Hf2N2S(0001) (P-3m1) covered by Ag2ZnSnS4(110) (I-42m)
functional: ML-r²SCAN+rVV10 with HSE06 band edges
VBM of the film relative to the substrate: -0.1 eV